Estimates, from a fitted model

Columns: ML-estimated Young modulus [GPa]; ML-estimated highest Γ-point phonon frequency [meV]; ML-estimated coefficient of linear thermal expansion [ppm/K]
Sb3Ni8 158 32.2 15.2
MoTaTi (Im-3m) 166 34.3 7.6
AlS (Fm-3m) 97 38.8 16.6
B2Pt 242 106 6.9
Sc1.35Yb0.65Si2O7 204 135 4.0
MgH1.8F0.2 87 189 16.2
MgGeTeS6 (P-31c) 45.0 51.5 14.5
Nb0.87B1.9Ge0.1 506 102 7.6
Rh2Al3Li5SrO11 189 88.2 12.6
Cd3BSbO3 (P63/mmc) 60 140 12.0
Sc3ErC2 (P63/mmc) 114 61.5 8.0
CB2Mo5 403 88.2 6.8
Zr0.8Nb0.2C 436 75.4 7.5
CuNiCr 189 35.3 13.0
Ru0.8Hf0.2 299 28.2 8.2
NiSi4Sr 139 50.1 13.0
AlTi6GeC4 311 84.9 9.2
InTi2Si 164 50.4 11.0
Sc1.5Dy0.5Si2O7 197 136 3.3
AlZr3CN 272 74.2 7.4
KRbIrO3 (C2/c) 53 84.1 22.5
Cr3Fe 285 38.6 10.3
Tm13Sr2 46.1 16.0 14.9
AgV9 150 39.5 9.3
Fe0.95Ni0.05 191 38.9 11.8
NiMn9 182 37.7 16.0
Zr3Si0.6Ge0.4C2 285 76.9 8.1
N0.03C0.97 311 210 4.9
Nb1.22Al2.78 249 50.5 9.9
NbGe0.1928C0.7712 347 85.6 8.2
Zr0.77W0.23C (Fm-3m) 432 80.7 7.2
NbTaHfCeC4 340 93.0 7.5